Estimates, from a fitted model

ML-estimated thermal conductivity λ [W/(cm K)]:
trigonal Rb<sub>3</sub>Bi<sub>2</sub>I<sub>6</sub>Cl<sub>3</sub> (space group P-3m1, #164), 0.0024
hexagonal La<sub>3</sub>SiAgO<sub>7</sub> (space group P6<sub>3</sub>, #173), 0.013
AlBiS3 (space group Pnma), 0.010
Y<sub>2</sub>TiSe<sub>5</sub>, 0.010
HoSbP<sub>2</sub>O, 0.067
AlPSe<sub>4</sub>, 0.021
La0.01Ba1.99Ta2O7, 0.016
Ca<sub>7</sub>InBSb<sub>6</sub>O<sub>25</sub>, 0.021
B<sub>5</sub>AsS<sub>5</sub>, 0.19
Re<sub>0.07</sub>W<sub>0.93</sub>O<sub>3</sub>, 0.066
Sb<sub>0.72</sub>Bi<sub>0.28</sub>, 0.10
Al<sub>0.67</sub>In<sub>0.33</sub>As, 0.08
ScAgSe<sub>2</sub>, 0.011
Sb2.3As0.7O2, 0.015
Cu<sub>3</sub>NbS<sub>3.7</sub>Se<sub>0.3</sub>, 0.032
CoMn<sub>1.4</sub>Cr<sub>0.6</sub>O<sub>4</sub>, 0.044
Ga0.9866Ta0.4934Sb0.125Nb0.375Cr0.02O4, 0.025
Cr2S7Se2, 0.031
Sc<sub>2</sub>Se<sub>3</sub>, 0.029
MgSnP<sub>2</sub>, 0.078
Rb<sub>3</sub>La<sub>2</sub>Ga<sub>3</sub>O<sub>9</sub>, 0.020
CuCo0.39Sn1.61S4, 0.011
cubic LiCoBi (space group F-43m, #216), 0.10
SnTe<sub>6</sub>F<sub>6</sub>, 0.009
Ce<sub>2</sub>Nd<sub>6</sub>Ti<sub>2</sub>S<sub>7</sub>O<sub>9</sub>, 0.015
Si7Ag2As8P2, 0.022
LiBPF<sub>9</sub>, 0.016
CaMnPtF<sub>8</sub>, 0.014
SrS3, 0.018
AgBr<sub>0.9</sub>Cl<sub>0.1</sub>, 0.0057
In2PtAu, 0.53
Cu4Te3S, 0.10